## monoclinic Na2LiVF6 (#14)
ML-r2SCAN+U and HSE06 results
electronic polarizability: 7.1 Å³ per formula unit

## Na2RbRhF6 (Fm-3m)
ML-r2SCAN + spin-orbit coupling results
coefficient α of the linear-in-k spin splitting in the conduction band: 0.0000 eV Å

## orthorhombic Ga3O2F5 (#62)
ML-r²SCAN results
density of states effective mass of holes: 10.1 m_0

## rhombohedral Ba6CoFe2Pd (#146)
ML-r²SCAN results
E_coh: 2.98 eV atom⁻¹